{"formula": "LiPuBCl9", "sg": "P-4m2", "xc": "ML-r2SCAN+rVV10", "energy offset ΔE to the next same-spin valence band [eV]": 0.007}
{"formula": "LuSc2Mn6O15", "sg": "P2221", "xc": "ML-r2SCAN+U", "μ0M [T]": 0.668}
{"formula": "Mg4Cu5IrRhAu5", "sg": "R-3m", "xc": "ML-DFT-r2SCAN", "lowest bare plasma energy over all polarisations [eV]": 4.61}
{"formula": "MnTiO4", "sg": "P2/m", "xc": "ML-r2SCAN+U shifted to the HSE06 gap", "birefringence at a wavelength of 589 nm": 0.28}